Rough figures, taken from calculations and perturbed at random.

The predicted complex binding energy for neutral defects (positive means attraction) for the molybdenum–chlorine complex (Mo_W–Cl_S) in 2H-WS2 (P6_3/mmc, No. 194), using approximate hybrid DFT (HSE06), is 0.72 eV.
Next is Na on Mg's site next to Ti on Mg's site in MgO (Fm-3m), where approximate DFT (r2SCAN) puts the E(d = 4.21 Å) − E(nearest pair) for q = +1 (lowest found) at 0.0 eV.
The approximate r2SCAN+rVV10 with HSE06 band edges data give the VBO (film relative to the substrate) for rhombohedral SrCN2(01-12) deposited on TiO2(112) [I4_1/amd] as 2.0 eV.
For a system consisting of C on O's site next to C on O's site in monoclinic ZrO2 (P21/c) (remark: a level of C_O–C_O may be missing), the approximate PBE0 (+/0) defect level above the top of the valence band is about 3.53 eV.
Here the work of separation per unit area for trigonal Ho2O2Se(01-11) on top of cubic BN(110) is given by approximate r2SCAN+rVV10 as about 1.48 J/m^2.
If you need the (2+/+) defect level above the top of the valence band for the carbon–boron complex (C_Ga–B_Ga) in wurtzite GaN, approximate hybrid DFT (HSE06) gives about 0.83 eV.
This section concerns monolayer PtTe2 stacked on monolayer MoTe2, whose CBO (top layer relative to the bottom layer) in approximate r2SCAN+rVV10 with HSE06 band edges is -0.25 eV.
With approximate r2SCAN (Ansatz, on VASP's structure), the electron barrier height shift for the arsenic impurity occupying silicon site 1 in plane 2, surrounded by 4 Si, at an amorphous Ni0.50Si0.50 contact on silicon (sample 3) is -0.46 eV.
The approximate hybrid DFT (HSE06) complex binding energy for neutral defects (positive means attraction) for interstitial vanadium neighboring a substitutional gold impurity in diamond cubic Si is 2.0 eV.
The table lists the approximate DFT (r2SCAN) VBO (Ge relative to Si) for the Ge-on-Si(111) heterointerface as 0.9 eV.
For a system consisting of In0.25Ga0.75As on GaAs(001) with F incorporated interstitially at the interface (0.78×10¹⁴/cm²), the approximate DFT (r2SCAN) energy of segregation to the interface from within GaAs is about -0.2 eV.
With the approximate DFT (r2SCAN) functional, the unrelaxed W_sep for crystalline MoAlN2 on amorphous Al2O3 with 2 O/nm² between them (remark: a learned potential made the glass) works out to 3.73 J/m^2.
For O in place of As at the interface of Al0.25Ga0.75As on GaAs(001) (1.56×10¹⁴ per cm²), approximate hybrid DFT (HSE06) gives the energy of segregation to the interface from within Al0.25Ga0.75As as about 0.01 eV.
Density functional theory with approximate r2SCAN+rVV10 with HSE06 band edges puts the CBO (film relative to the substrate) for orthorhombic BiTaO4(010) deposited on cubic BN(110) at about -0.1 eV.
For the conduction band offset (insulator relative to the semiconductor) for a-Al0.8Ga0.2O1.29N0.14/GaN (remark: a learned potential made the glass; this method failed a lab check: barrier for electrons), the approximate r2SCAN with hybrid band edges value is about 2.4 eV.
The dopant energy in bulk In0.25Ga0.75As relative to bulk GaAs obtained with approximate hybrid DFT (HSE06) for Se in place of As at the interface of In0.25Ga0.75As on GaAs(001) (1.56×10¹⁴ per cm²) is about -0.1 eV.
